Rough figures, taken from calculations and perturbed at random

When F at an O site next to a N interstitial in monoclinic HfO2 (P21/c) is calculated with approximate HSE06 (remark: F_O–N_i can rearrange into a lower defect; N_i can rearrange into a lower defect), the binding energy (attraction positive) for F_O(+1) + N_i(+1) → F_O–N_i(+2) is -0.27 eV.

We ran approximate HSE06 on the F vacancy adjacent to substitutional La on the Ca site in fluorite CaF2 and found that its (0/-1) level measured from the valence band maximum is 8.45 eV.

When Ta in interstitial configuration in charge state +2 in GaN (wurtzite, unpaired electrons: 1) is calculated with approximate r2SCAN, the hopping barrier for long-range diffusion (within the (0 0 1) plane) is 0.92 eV.

When P in place of one Si atom beside Au on the Si site in diamond cubic Si (Fd-3m) is calculated with approximate HSE06, the neutral binding energy is 1.4 eV.

When the 0 state of S atom at an interstitial site in InGaAs2 (P-4m2) (ordered zinc-blende) is calculated with approximate r2SCAN, the activation energy for migration (within the (0 0 1) plane) is 0.87 eV.

We ran approximate HSE06 on the C_Si-Cl_C pair in 4H-SiC (remark: C_Si–Cl_C can rearrange into a lower defect) and found that its position of the +3/+2 level above the VBM is 0.72 eV.

We ran approximate HSE06 on Hf on Zr's site next to Sc on Zr's site in monoclinic ZrO2 (P21/c) and found that its transition level for 0/-1 relative to the VBM is 0.5 eV.

We ran approximate HSE06 on Si in place of one Hf atom next to substitutional Si on the Hf sublattice in hafnon, HfSiO4 (remark: Si_Hf–Si_Hf(+4) may not be converged) and found that its +4/+3 level relative to the VBM is -0.1 eV.